Machine-learning estimates, not calculations

{"compound": "zinc-blende CdTe", "space_group": "F-43m", "system": "Al_Cd-P_Te pair", "method": "ML-estimated HSE06", "Fermi-level-dependent binding energy at the conduction band's bottom [eV]": 0.56}
{"compound": "beta-Si3N4", "system": "complex of a Cd atom occupying a Si site and Ge in place of one Si atom", "method": "ML-estimated HSE06", "remark": "shallow levels aren't counted", "0/-1 level relative to the VBM [eV]": 0.83}
{"compound": "silicon", "system": "single Co interstitial directly beside one Co atom in an interstitial position", "method": "ML-predicted HSE06", "binding energy of the +2 complex [eV]": -0.26}
{"compound": "diamond-cubic Ge", "space_group": "Fd-3m", "system": "P on Ge's site next to interstitial Cu", "method": "ML-estimated HSE06", "binding energy associated with P_Ge(+1) + Cu_i(+1) → P_Ge–Cu_i(+2) [eV]": -0.31}
{"compound": "zinc-blende GaP", "system": "complex of a vacancy on the Ga sublattice and an interstitial Cu atom at nearest-neighbour separation", "method": "surrogate HSE06", "energy gain upon v_Ga(-1) + Cu_i(+1) → v_Ga–Cu_i(0) [eV]": 1.61}
{"compound": "GeO2", "system": "W_i, q = +1, rutile", "method": "ML-estimated HSE06", "migration barrier [eV]": 1.79}
{"compound": "bulk 2H-WSe2", "system": "one Be atom in place of a host W atom as a nearest neighbour of Cu occupying one W site", "method": "estimated HSE06", "remark": "shallow levels aren't counted", "CBM-referenced depth of ε(0/-1) [eV]": 1.15}
{"compound": "4H-SiC", "system": "Al on the Si site paired with substitutional Pd on the C sublattice", "method": "ML-predicted HSE06", "remark": "shallow levels aren't counted", "location of ε(+1/0) above the valence band edge [eV]": 1.02}
{"compound": "SnO", "system": "-1 state of As interstitial, tetragonal", "method": "estimated HSE06", "kinetic barrier to long-range diffusion [eV]": 0.95}
{"compound": "MgO", "space_group": "Fm-3m", "system": "first-neighbour pair formed by the Ga_Mg substitutional defect and Sc occupying one Mg site", "method": "ML-HSE06", "reaction energy gain for Ga_Mg(-1) + Sc_Mg(+1) → Ga_Mg–Sc_Mg(0) [eV]": 0.68}
{"compound": "α-Al2O3", "system": "nearest-neighbour configuration of the Ni_Al substitutional defect and the K interstitial", "method": "estimated HSE06", "E_B (neutral) [eV]": 6.78}
{"compound": "rhombohedral LaAlO3", "system": "complex of Ti in place of one Al atom and substitutional Y on the Al sublattice", "method": "surrogate HSE06", "energy released by the reaction Ti_Al(+1) + Y_Al(0) → Ti_Al–Y_Al(+1) [eV]": 0.09}
{"compound": "wurtzite ZnO", "system": "+1 state of the interstitial Co atom", "method": "ML-predicted r2SCAN", "migration barrier [eV]": 0.77}
{"compound": "wurtzite GaN", "space_group": "P63mc", "system": "substitutional sodium on the gallium sublattice paired with oxygen at a nitrogen site", "method": "surrogate HSE06", "energy lowering upon pairing, Na_Ga(-2) + O_N(+1) → Na_Ga–O_N(-1) [eV]": 1.84}
{"compound": "diamond", "system": "C_i-N_i pair", "method": "ML-predicted HSE06", "remark": "shallow levels aren't counted", "energy of the 0/-1 transition above the valence band top [eV]": 3.65}
{"compound": "m-HfO2", "system": "one H atom in an interstitial position adjacent to one Li atom in an interstitial position", "method": "surrogate HSE06", "binding energy associated with H_i(-1) + Li_i(-1) → H_i–Li_i(-2) [eV]": 0.06}
{"compound": "rutile SnO2", "system": "interstitial H atoms with charge -1", "method": "ML-estimated r2SCAN", "hopping barrier for long-range diffusion [eV]": 0.8}
{"compound": "In2O3", "system": "mobile interstitial Ti, q = +2, bixbyite", "method": "ML-predicted r2SCAN", "long-range migration barrier [eV]": 1.46}
{"compound": "2H-WS2", "system": "vacant S site and a single Ga atom replacing W side by side", "method": "ML-HSE06", "complex binding energy, Ga_W(-1) + v_S(0) → Ga_W–v_S(-1) [eV]": 0.61}
{"compound": "beta-Ga2O3", "space_group": "C2/m", "system": "complex of Ta occupying one Ga site and the Na_i defect at nearest-neighbour separation", "method": "estimated HSE06", "energy lowering upon pairing, Ta_Ga(0) + Na_i(+1) → Ta_Ga–Na_i(+1) [eV]": 0.11}
{"compound": "hafnon (HfSiO4)", "system": "complex of zinc at a silicon site and an extra, interstitial chlorine atom", "method": "ML-HSE06", "binding energy (positive if they attract) (Zn_Si(+1) + Cl_i(+1) → Zn_Si–Cl_i(+2)) [eV]": 1.14}
{"compound": "cubic CaF2", "system": "Al on Ca's site next to interstitial Co", "method": "ML-HSE06", "remark": "shallow levels aren't counted", "thermodynamic charge transition level (+4/+3) from the valence band [eV]": 1.17}
{"compound": "2H-MoS2", "space_group": "P63/mmc", "system": "Ge on Mo's site next to Ta on Mo's site", "method": "ML-HSE06", "remark": "shallow levels aren't counted", "charge transition level (-1/-2) below the conduction band minimum [eV]": 0.76}
{"compound": "zinc-blende BAs", "system": "one W atom in place of a host B atom with a single Na atom replacing B as its nearest neighbour", "method": "ML-estimated HSE06", "binding energy (positive if they attract) (between neutral defects) [eV]": 2.13}
{"compound": "rhombohedral YOF", "system": "-4 state of Ca substituting Y and migrating via a Y vacancy", "method": "ML-r2SCAN", "diffusion barrier [eV]": 2.86}
{"compound": "α-quartz SiO2", "system": "complex of fluorine on the oxygen site and a carbon interstitial", "method": "estimated HSE06", "remark": "shallow levels aren't counted", "0/-1 level relative to the VBM [eV]": 4.39}
{"compound": "zinc-blende GaAs", "system": "substitutional phosphorus on the arsenic sublattice paired with substitutional tellurium on the arsenic sublattice", "method": "surrogate HSE06", "neutral complex dissociation energy [eV]": 0.01}
{"compound": "anatase TiO2", "system": "1NN complex of In occupying one Ti site with Na occupying one Ti site", "method": "estimated HSE06", "reaction energy gain for In_Ti(-1) + Na_Ti(0) → In_Ti–Na_Ti(-1) [eV]": 0.24}
{"compound": "InGaZnO4", "space_group": "P2/m", "system": "Nb on Ga's site next to Nb on Zn's site, an ordered alloy", "method": "ML-estimated HSE06", "reaction energy gain for Nb_Ga(+2) + Nb_Zn(+3) → Nb_Ga–Nb_Zn(+5) [eV]": -1.35}
{"compound": "garnet Y3Al5O12", "system": "Nb on interstitial sites with charge +1", "method": "ML-r2SCAN", "hopping barrier for long-range diffusion [eV]": 1.17}
{"compound": "fcc Ni", "system": "B on the Ni site paired with a Ni vacancy", "method": "ML-predicted r2SCAN", "long-range migration barrier [eV]": 1.08}
{"compound": "zinc-blende AlAs", "system": "zinc atom occupying an aluminum site beside bromine on the arsenic site", "method": "ML-HSE06", "remark": "shallow levels aren't counted", "0/-1 thermodynamic level below the CBM [eV]": 0.26}